Estimates, from a fitted model

For each compound: ML-estimated band gap [electron volts]; ML-estimated bulk modulus K [GPa]; ML-estimated highest phonon frequency [cm⁻¹]; ML-estimated Young's modulus [GPa]
LiTlI4: 1.78 13 245 14.1
monoclinic Na₄.₇Ag₀.₃RuO₆ (C2/m, no. 12): 0.98 54 665 73
Pr1.99Ce0.01NCl3: 3.72 54 444 63
PrZn₃CoAs₃O₇: 2.33 90 699 96
Na6CoSe4: 1.93 29 257 33.8
Eu₀.₉₈Ca₀.₀₂ScCuSe₃: 1.40 55 237 78
P₂Ag₂HgS₆: 2.25 29 577 34.0
Gd2Ge2Se2O5: 2.88 80 744 93
SrSiCdGaN: 0.95 76 559 121
I41/amd DyNb0.2O4V0.8: 3.67 130 892 140
Ba₂AlF₇: 10.03 54 618 69
Cs0.01FRb0.99: 10.17 28 162 34.0
Ga2HgSe0.8Te3.2: 1.34 35 234 48.1
CdCsYS₃: 3.25 30 323 44.8
MnSb2O3Cl2: 2.95 33 606 41.4
Sr₃In₃BiSe₅S₄: 1.94 43 313 52
GdBa2Cu3Se7: 0.88 50 238 59
Ca₀.₇Cd₀.₃F₂: 8.57 90 388 100
Cs₂Sr₃(V₂O₇)₂: 3.03 39 954 51
NaGa₀.₈₉Fe₀.₁₁O₂: 3.48 80 731 82
LiCe(SO₄)₂: 4.11 64 1273 82
Fm-3m Cu0.2Ni0.8O: 2.55 170 526 202
TeNO₃F: 3.47 18 1299 27.7
Cu₂SnBr₀.₁₈Cl₅.₈₂: 2.31 20 311 24.8